Q: What does ML-r2SCAN+rVV10 with HSE06 band edges give for Pd(111) on a RbLuSe2(10-14) substrate (remark: this method failed a lab check)?
A: The φBn is 1.26 eV.

Q: What does ML-r2SCAN+rVV10 with HSE06 band edges give for FePt(001) on a Bi2Te3(0001) substrate (remark: this method failed a lab check)?
A: The φBn is -0.72 eV.

Q: What does ML-r2SCAN+rVV10 with HSE06 band edges give for CuAl(001) on a BaZnO2(0001) substrate (remark: this method failed a lab check)?
A: The φBn is 0.73 eV.

Task: estimate the ML-r2SCAN+rVV10 with HSE06 band edges result for Ag(110) on a SrCaSn(101) substrate, lattice match 3 (remark: this method failed a lab check).
Answer: φBn 0.31 eV

Q: What does ML-r2SCAN+rVV10 with HSE06 band edges give for Ta2Si(112) on an YCrO3(100) substrate (remark: this method failed a lab check)?
A: The φBn is 1.56 eV.

Task: estimate the ML-r2SCAN+rVV10 with HSE06 band edges result for Y3Ge4(001) on a CaBr2(100) substrate (remark: this method failed a lab check).
Answer: φBn 1.85 eV

Q: What does ML-r2SCAN+rVV10 with HSE06 band edges give for Er(0001) on an AlN(10-10) substrate, lattice match 3 (remark: this method failed a lab check; 4f levels left out)?
A: The φBn is 2.30 eV.

Task: estimate the ML-r2SCAN+rVV10 with HSE06 band edges result for Fd-3m LiZn(111) on P63mc ZnO(10-10) (remark: this method failed a lab check).
Answer: φBn 0.03 eV